Neural-network predictions for possibly hypothetical materials (not first-principles results):

ML-r2SCAN with HSE06 band edges run on scandium dihydride deposited on c-BN (110) (remark: this method failed a lab check) finished: Ec − EF at the interface = 3.0 eV
ML-r2SCAN with HSE06 band edges run on Hf2Au deposited on cadmium sulfide (0001) (remark: this method failed a lab check) finished: Ec − EF at the interface = -0.2 eV
ML-r2SCAN with HSE06 band edges run on niobium dihydride deposited on InAlAs2 (001) (remark: this method failed a lab check) finished: Ec − EF at the interface = 0.5 eV
ML-r2SCAN with HSE06 band edges run on TaRu deposited on SiGe (001) (remark: this method failed a lab check) finished: Ec − EF at the interface = 0.7 eV
ML-r2SCAN with HSE06 band edges run on HfNi2Ga deposited on AlGaN2 (000-1) (remark: this method failed a lab check) finished: Ec − EF at the interface = 2.1 eV
ML-r2SCAN with HSE06 band edges run on Nb6C5 on GaN(10-10) (remark: this method failed a lab check) finished: Ec − EF at the interface = 0.7 eV
ML-r2SCAN with HSE06 band edges run on ZrMo2 deposited on silicon (111) (remark: this method failed a lab check) finished: Ec − EF at the interface = 0.3 eV
ML-r2SCAN with HSE06 band edges run on HfRh3 on BeTe(001) (remark: this method failed a lab check) finished: Ec − EF at the interface = 2.0 eV